Neural-network predictions for known or invented materials (not first-principles results):

Mg8CaAl2 [Immm] by ML-r2SCAN → bulk modulus B_0 40.7 GPa
CaSr3Mn2O6 [Pmm2] by ML-r2SCAN → bulk modulus B_0 106 GPa